# Neural-network predictions for real and hypothetical materials

cubic RbI(100)/trigonal Ge3N4(10-10) interface; ML-r²SCAN+rVV10 (remark: this method failed a lab check); work of separation: 0.7 J/m²
P63/mmc Zr(10-10) on Cmcm Sr2Ta2O7(010); ML-r²SCAN+rVV10 (remark: this method failed a lab check); work of separation: 1.9 J/m²